β-Al0.25In0.5Ga1.25O3/β-In0.25Ga1.75O3 grown on β-Ga2O3(001) by an ML model of a dielectric-dependent hybrid+SOC (remark: this method failed a lab check) => barrier height for holes going from β-Al0.25In0.5Ga1.25O3 to β-In0.25Ga1.75O3 0.17 eV
RuZn3 (I4/mmm), (112) surface by ML-RPBE => energy of sulfur adsorption with the revised Perdew–Burke–Ernzerhof (RPBE) functional -1.08 eV
MnCsTeSeS (#1) by ML-r2SCAN+rVV10 => effective mass of electrons 1.51 m_e
ScAg4 on Ge(111) by ML-r2SCAN with HSE06 band edges (remark: this method failed a lab check) => electron barrier height 0.37 eV
C18H18N2S2 (#9) by ML-HSE06 => predicted electronic band gap 3.83 eV
NiCrO4·H2O (#15), hydrogen–nickel anti-site defect pair, charge: 0 by ML-r2SCAN+U => close anti-site pair energy 1.79 eV
Be5MgN4 (#160), vacancy on the beryllium sublattice (V_Be), under the most favorable growth conditions for the defect by ML-r2SCAN with HSE06 band edges (remark: further charges may be stable) => ΔHf (EF = E_VBM + Eg/2) 0.70 eV
SrLuNaTe3 (Cmcm) by ML-r2SCAN => r2SCAN-calculated ε_inf 6.49
ordered Na2Zn0.5Cd0.5O2 (#41) by ML-r2SCAN => K0 67 GPa
Li2BeTh2Si3N8 (P63/mmc) by ML-r2SCAN+rVV10, quasi-harmonic to first order => αV/3 at 300 K (r2SCAN) 6.6 ×10⁻⁶ K⁻¹
monolayer GaTe on HfSiS by ML-r2SCAN+rVV10 with HSE06 band edges (remark: this method failed a lab check) => electron barrier height 1.14 eV
In0.25Al0.75Sb/Al0.0625Ga0.9375Sb grown on Al0.125Ga0.875Sb(001) by ML-HSE06+SOC (remark: this method failed a lab check) => barrier height for holes going from In0.25Al0.75Sb to Al0.0625Ga0.9375Sb -0.22 eV
Au3Mg5Na (#63) by ML-r2SCAN => ħω_p 5.32 eV
amorphous Si12Sb15Se73 by ML-r2SCAN with HSE06's shift (remark: a learned potential made the glass; this method failed a lab check) => predicted Tauc gap energy ET 1.51 eV
Al2MgCa2Cl3O12 (#1) by ML-r2SCAN => hole mass 12.0 m_e
HfRbF5 (#64), hydrogen interstitial defect (H_i), under the most favorable growth conditions for the defect by ML-r2SCAN with HSE06 band edges (remark: further charges may be stable) => ΔHf (EF = E_VBM + Eg/2) 1.06 eV
Fd-3m TiW(110) [bcc (110)] on Cc Cu2SnS3(010) by ML-r2SCAN+rVV10 with HSE06 band edges (remark: this method failed a lab check) => electron barrier height -0.14 eV
silver bismuth disulfide (AgBiS2) (#227), (331) facet, from the bulk band edges by ML-r2SCAN+rVV10 => E_vac − E_VBM 4.93 eV
Co6Cl4O3F2 (#14) by ML-HSE06 => predicted electronic band gap 4.00 eV
amorphous Si79Fe16Ca5 oxynitride with 67% N by ML-r2SCAN+rVV10 (remark: a learned potential made the glass) => density ρ 3.19 g/cm³
Cu2MoO5 (C2/m) by ML-r2SCAN and HSE06 => high-frequency dielectric constant 4.01
KMoAs2O8 (#12) by ML-r2SCAN+U => predicted electronic band gap 1.53 eV
Rb2SnCr2O8 (P-6m2), (11-23) surface, from the bulk band edges by ML-r2SCAN => E_vac − E_VBM 5.28 eV
Sc2AlGe (Amm2), (110) surface by ML-r2SCAN => surface energy σ 1.27 J m⁻²